Neural-network predictions for known or invented materials:

Within ML-r2SCAN with HSE06 band edges, the GaAs(100)–TiP interface (remark: this method failed a lab check) is found to have an n-SBH of 0.6 eV.
Within ML-r2SCAN with HSE06 band edges, the H-terminated diamond(111)–Mo interface (remark: this method failed a lab check) is found to have an n-SBH of 4.5 eV.
the Si(111)–CuZn interface, with segregated Ti was studied in ML-r2SCAN with HSE06 band edges (remark: this method failed a lab check), where its n-SBH equals 0.5 eV.
Within ML-r2SCAN with HSE06 band edges, the GaSb(110)–RhSn$_2$ interface (remark: this method failed a lab check) is found to have an n-SBH of 0.4 eV.